Values estimated by a neural network for materials that may not exist.

F5GaMg in Immm, no. 71 by ML-r²SCAN → hole eff. mass 5 m0
Ni2O5P in I41/amd, no. 141, (101) slab by ML-r²SCAN → electron work function 6.6 eV
HfInRhTc in Pm, no. 6, (10-2) slab by ML-r²SCAN → electron work function 4.2 eV
V8Zn in I4/mmm, no. 139, (310) slab by ML-r²SCAN → surface energy γ 2.5 J/m²
H26C25SN4O8 in P-1, no. 2 by ML-r²SCAN → static dielectric constant ε_0 4.2
AlBN2 in P-1, no. 2 by ML-r2SCAN+rVV10 (remark: without LO-TO splitting) → highest phonon wavenumber at q = 0 (without LO–TO splitting) 1446 cm⁻¹
Nd2Pt3Zn in P-3m1, no. 164, (11-20) slab by ML-r²SCAN → surface energy γ 1.1 J/m²
monolayer MoSi2N4 in contact with Nb (110) by ML-r2SCAN+rVV10 with HSE06 band edges (remark: this method failed a lab check) → Schottky barrier height for electrons 0.1 eV
IrMnZn2 in I4/mmm, no. 139, (411) slab by ML-r²SCAN → electron work function 4.3 eV
monolayer MoSSe (S side down) on PtTe by ML-r2SCAN+rVV10 → unrelaxed work of adhesion 0.3 J/m²
KTa0.5Sb0.5O3/KTaO3 on Sr0.5Ca0.5TiO3(001) by an ML model of a dielectric-dependent hybrid + SOC (remark: this method failed a lab check) → electron barrier from the first layer into the second layer -1.3 eV
Sc6Cu3NiSb2Te12 in R3m by ML-r²SCAN → estimated bandgap energy 0.0 eV
SrZnZr2N4 in Cmcm by ML-r²SCAN → estimated bandgap energy 0.9 eV
Al2AuGe2Pd3Th in R3m, no. 160 by ML-r²SCAN → estimated bandgap energy 0.0 eV
Al3Sc (111)/SnO2 (101) interface by ML-r2SCAN+rVV10 with HSE06 band edges → Schottky barrier height for electrons -0.4 eV
melt-quenched amorphous Al0.41Mg0.36Te0.23O1.44 by ML-HSE (remark: a learned potential made the glass) → estimated band gap including tail states 4.3 eV
Bi7CaLuO13 in C2/c, no. 15 by ML-HSE → estimated bandgap energy 3.3 eV
HgAl in P213, neutral Al vacancy, Al-rich by ML-r²SCAN → defect formation enthalpy ΔH_f 0.2 eV
TiTa2In2C2 in P63/mmc by ML-GGA-PBEsol → E_f -0.6 eV per atom
HfLa2Se5 in Pnma, no. 62 by ML-r2SCAN+rVV10 (remark: without LO-TO splitting) → highest phonon wavenumber at q = 0 (without LO–TO splitting) 222 cm⁻¹
La2Ni3PdSn4 in P-4m2 by ML-r²SCAN → E_f -0.6 eV per atom
PbSnO3/KTa0.75Nb0.25O3 on Ba0.5Pb0.5Sn0.5Ti0.5O3(001) by an ML model of a dielectric-dependent hybrid + SOC (remark: this method failed a lab check) → hole barrier from the first layer into the second layer 0.4 eV
P63/mmc WSe2(0001) on R3m KBrO3(11-20) by ML-r2SCAN+rVV10 with HSE06 band edges → hole barrier from the film into the substrate 2.2 eV
AsCsSb in I-4, no. 82 by ML-r2SCAN and r2SCAN+rVV10 → static dielectric constant ε_0 9
monolayer PtSe2 in contact with ZrSiTe by ML-r2SCAN+rVV10 with HSE06 band edges (remark: this method failed a lab check) → Schottky barrier height for electrons 0.9 eV
Fe8Ag in I4/mmm, (301) surface by ML-r²SCAN → surface energy γ 2.1 J/m²
K0.5Na0.5TaO3/Ba0.5Ca0.5TiO3 interface, pseudomorphic on Sr0.5Pb0.5HfO3(001) by an ML model of a dielectric-dependent hybrid + SOC (remark: this method failed a lab check) → hole barrier from the first layer into the second layer -0.2 eV
mercury indium selenide in Fd-3m, no. 227, 300 K by ML-r²SCAN → κ_L (isotopically pure) 1.3 W m⁻¹ K⁻¹
Sb (0001)/KCl (110) interface by ML-r2SCAN+rVV10 (remark: this method failed a lab check) → interfacial work of separation 0.2 J/m²
GaLaNi in P-62m, no. 189 by ML-r²SCAN (remark: without LO-TO splitting) → highest phonon wavenumber at q = 0 (without LO–TO splitting) 198 cm⁻¹
Ir4La3Zn7 in C2/m, no. 12 by ML-r²SCAN → Drude plasma frequency 3.2 eV
As2LaPd2Zr in P-3m1, no. 164 by ML-HSE → estimated bandgap energy 0.0 eV